Learned estimates of DFT results for possibly hypothetical materials

We ran ML-HSE on Ge vacancy in LiGeTe2 [P-1] (remark: further charges may be stable) and found that its transition level above valence band (+1/0) is 0.4 eV.
When triclinic TaHf7O16 [P1] (at 300 K) is calculated with ML-r²SCAN, the isotopically pure lattice thermal conductivity is 7 W/(m K).
When monolayer MoSSe (S side down) on Sc(0001) is calculated with ML-r²SCAN+rVV10 with HSE06 band edges (remark: this method failed a lab check), the electron barrier is 0.6 eV.
We ran ML-r²SCAN with HSE06 band edges on a fluorine-on-oxygen substitution (F_O) in monoclinic HfMg2O4 [C2/m] (remark: further charges may be stable) and found that its transition level above valence band (+1/0) is 4.9 eV.